Formula; Theory; Remark; Elastic modulus (E) [GPa]
melt-quenched amorphous 96.1Al₂O₃·3.9SiO₂; ML-r²SCAN+rVV10; a learned potential made the glass; 163
melt-quenched amorphous 29B₂O₃·55.5SiO₂·15.5MgO; ML-r²SCAN+rVV10; a learned potential made the glass; 47.7
melt-quenched amorphous Sb₉Te₉₁; ML-r²SCAN+rVV10; a learned potential made the glass; 19.7
melt-quenched amorphous Ge₂₉Se₄₈S₂₃; ML-r²SCAN+rVV10; a learned potential made the glass; 13.7
melt-quenched amorphous Si₀.₅₂Al₀.₄₈O₀.₈₄₄N₀.₆₁₁; ML-r²SCAN+rVV10; a learned potential made the glass; 171
melt-quenched amorphous Ga₂₈Si₂₀Se₅₂; ML-r²SCAN+rVV10; a learned potential made the glass; 38.1
melt-quenched amorphous Ge₃₅Sb₃₆Te₂₉; ML-r²SCAN+rVV10; a learned potential made the glass; 33.8
amorphous As23Se13Te64; ML-r²SCAN+rVV10; a learned potential made the glass; 18.2
amorphous Si56La44 oxide; ML-r²SCAN+rVV10; a learned potential made the glass; 75
melt-quenched amorphous Pd₅₅Si₂₂O₁₂H₁₁ (ρ = 2.488 g/cm³); ML-r²SCAN+rVV10; a learned potential made the glass; 112
melt-quenched amorphous 61.7TiO₂·23.5La₂O₃·14.8WO₃; ML-r²SCAN+rVV10; a learned potential made the glass; 90
melt-quenched amorphous 43Nb₂O₅·37Sc₂O₃·20Y₂O₃; ML-r²SCAN+rVV10; a learned potential made the glass; 108